Properties predicted by machine learning for materials that may not exist

1. rhombohedral Ga1 Ni4 Zn3(02-21) surface (space group R3): ML-r2SCAN surface energy 1.69 J/m²
2. hexagonal ordered AcSb0.5P0.5(11-28) surface (space group P63/mmc): ML-r2SCAN+rVV10 surface energy 0.96 J/m²
3. orthorhombic Ga1 Te3(120) surface (space group Pmm2): ML-r2SCAN+rVV10 surface energy 0.27 J/m²
4. monoclinic S1 Se1 Sn1 Sr1(010) surface (space group P21/c): ML-r2SCAN+rVV10 surface energy 0.44 J/m²
5. cubic Hg1 O4 Si2(100) surface (space group F-43m): ML-r2SCAN surface energy 1.07 J/m²
6. LaCo2GeN (space group Cmcm), (001) surface: ML-r2SCAN surface energy 1.54 J/m²
7. Sn5PSe4 (space group Cmm2), (110) surface: ML-r2SCAN surface energy 0.21 J/m²
8. tetragonal Bi1 Gd1 O16 Zr6(110) surface (space group I-4m2): ML-r2SCAN surface energy 1.26 J/m²
9. monoclinic Br5 Np2 O2(101) surface (space group C2/m): ML-r2SCAN surface energy 0.11 J/m²
10. Sr3Ga2O6 (space group P21/c), (101) surface: ML-r2SCAN surface energy 0.86 J/m²
11. BaAlF5 (space group P21/c), (001) surface: ML-r2SCAN surface energy 0.46 J/m²
12. rhombohedral Ag1 Ca2 Pd3(01-18) surface (space group R-3m): ML-r2SCAN surface energy 1.08 J/m²
13. Hf6Rh7Zn16 (space group Fm-3m), (111) surface: ML-PBEsol surface energy 1.71 J/m²
14. Mg3NiMnO6 (space group R-3c), (11-20) surface: ML-r2SCAN surface energy 1.39 J/m²
15. orthorhombic Ir4 Ni1 Os1 Sb6 Ta3 Y3(010) surface (space group Pmm2): ML-r2SCAN surface energy 1.56 J/m²
16. orthorhombic Ac2 K1 O1(010) surface (space group Cmme): ML-r2SCAN surface energy 0.19 J/m²